Learned estimates of DFT results for real and hypothetical materials (not calculations)

wurtzite-stannite copper zinc silicon selenide, Zn antisite on the Si site, in the growth that favours it most
functional: ML-r²SCAN with HSE06 band edges
remark: further charges may be stable
formation energy with the Fermi level at midgap: 0.84 eV

(101)-oriented monoclinic BiLiRb2O3 surface (P2_1/m)
functional: ML-r²SCAN
surface energy γ: 0.23 J m-2

(0001)-oriented rhombohedral La4MgSc3 surface (R-3m)
functional: ML-r²SCAN
surface energy γ: 0.90 J m-2

rhombohedral Mg4S3 (R-3m)
functional: ML-r²SCAN
electrical resistivity at 300 K: 37.3 uOhm cm

yttrium in palladium at 700 K
functional: ML-r²SCAN
Gibbs energy of GB segregation: -0.42 eV

interface between Ag3In and ZrO2
functional: ML-r²SCAN
remark: a learned potential made the glass
work per unit area to separate the interface without relaxation: 0.53 J m-2

amorphous Al0.53Si0.35Zr0.12OxNy (N/(N+O) = 0.39)
functional: ML-r²SCAN with HSE06's shift
remark: a learned potential made the glass; this method failed a lab check
predicted Tauc bandgap Eg: 4.08 eV

hexagonal LaSeF(0001) on top of cubic ZnS(100), fit 2
functional: ML-r²SCAN+rVV10 with HSE06 band edges
band offset VBM(LaSeF) − VBM(ZnS): 0.57 eV

(010)-oriented monoclinic Ba4GeBr3 surface (P2/c)
functional: ML-r²SCAN+rVV10
surface energy γ: 0.38 J m-2

orthorhombic SrGeInN (Cmcm)
functional: ML-r²SCAN
bulk modulus: 62 GPa

tetragonal Mg4CsSb2P (P4/mmm)
functional: ML-r²SCAN+rVV10
effective mass of electrons: 0.34 mₑ

triclinic Co2Ca3Te2O12 (P1), V_Ca migration, ion charge: 2, path: the easiest
functional: ML-HSE06 on a learned potential's paths
activation barrier for hopping: 1.94 eV